Estimates from a network trained on simulations (not first-principles results):

ML-r2SCAN run on Al2Ba3O6 (R3c) finished: modulus of rigidity (G) = 32.3 GPa
ML-r2SCAN run on La4N2F (P-3m1) finished: E_form = -1.73 eV/atom
ML-r2SCAN run on Lu2Zn2O5 (Pca21), (010) surface finished: ionization potential (IP) = 5.95 eV
ML-r²SCAN+rVV10 run on a-Hf14.7Ta11.9Si4.7O68.7 (remark: a learned potential made the glass) finished: ΔE_form = -3.32 eV/atom
ML-r2SCAN run on Pt2CrO4 (Cc) finished: predicted band gap = 0.00 eV
ML-r2SCAN run on HfCa3O5 (P-1) finished: modulus of rigidity (G) = 66 GPa
ML-r²SCAN+rVV10 with HSE06 band edges run on cubic ZrRu(100)/orthorhombic SrCaSi(100) stack (remark: this method failed a lab check) finished: Schottky barrier height for electrons = 0.28 eV
an ML model of a learned potential run on amorphous Y57Sc29Si14 oxynitride with 19% N finished: mass per unit volume = 4.48 g cm⁻³
ML-r2SCAN run on LaYB2O6 (R-3) finished: E_form = -3.33 eV/atom
ML-r2SCAN run on Pt2BiTe3 (P3m1), single Pt ↔ Te site swap, charge: 0 finished: formation energy of a pair of neighbouring anti-site defects = 2.05 eV
ML-r²SCAN with HSE06's shift run on amorphous tin-arsenic-sulfur (9 at.% Sn, 28 at.% As and 63 at.% S) (remark: a learned potential made the glass; this method failed a lab check) finished: predicted E_Tauc = 1.85 eV
ML-r2SCAN run on TiMg2O4 (Cm) (remark: without LO-TO splitting) finished: ω_max(Γ) = 724 cm^-1